HoBiO$_{3}$ (Cm, No. 8)
functional: ML-r2SCAN
ionic permittivity: 13.5

MgSeO4 (P21)
functional: ML-r²SCAN+U and HSE06
ionic permittivity: 2.96

CaTi$_{4}$O$_{8}$ (R$\bar{3}$m, No. 166)
functional: ML-r²SCAN+U and HSE06
ionic permittivity: 19.5

ordered BaTe$_{0.75}$S$_{0.25}$ (Cmmm, No. 65)
functional: ML-r²SCAN and r²SCAN+rVV10
ionic permittivity: 7.5

beta′-lithium nickel phosphate
functional: ML-r²SCAN+U and HSE06
ionic permittivity: 5.0

SrGaAlO$_{4}$ (Imma, No. 74)
functional: ML-r²SCAN+U and HSE06
ionic permittivity: 7.9

Sr2ScAlS5 (Cmc21)
functional: ML-r2SCAN
ionic permittivity: 7.5

AgPoAsO5 (C2/c)
functional: ML-r2SCAN
ionic permittivity: 15.8